Estimated by a model fitted to DFT

- quartz (SiO$_2$) (space group P3$_2$21, trigonal), nitrogen–sodium defect pair (N$_\text{O}$–Na$_\text{Si}$): ML-predicted HSE06 (remark: shallow levels aren't counted) transition level above valence band (+2/+1) 1.68 eV
- zircon-type HfSiO$_4$, silver diffusing interstitially, 2+ charge state: surrogate r2SCAN migration barrier 0.31 eV
- alpha-Al2O3 (space group R-3c), Fe on Al's site next to a vacancy of Al: estimated HSE06 (remark: shallow levels aren't counted) transition level above valence band (+2/+1) 0.61 eV
- wurtzite GaN, germanium–zinc defect pair (Ge$_\text{Ga}$–Zn$_\text{Ga}$): ML-estimated HSE06 binding energy (positive if they attract) (Ge_Ga(+1) + Zn_Ga(-1) → Ge_Ga–Zn_Ga(0)) 0.52 eV
- HfO2 (space group Pca21), As on O's site next to B on Hf's site: surrogate HSE06 binding energy (positive if they attract) (As_O(+1) + B_Hf(-1) → As_O–B_Hf(0)) 2.52 eV
- bixbyite In$_2$O$_3$ (space group Ia$\bar{3}$, cubic), sodium–lithium defect pair (Na$_\text{In}$–Li$_\text{i}$): ML-HSE06 binding energy (positive if they attract) (Na_In(0) + Li_i(+1) → Na_In–Li_i(+1)) 0.53 eV
- wurtzite AlN (space group P63mc), Si on N's site next to a vacancy of N: ML-HSE06 binding energy (positive if they attract) (Fermi level at the conduction band's bottom) 0.53 eV
- tetragonal SnO, vanadium diffusing interstitially, 5+ charge state: estimated r2SCAN migration barrier 1.02 eV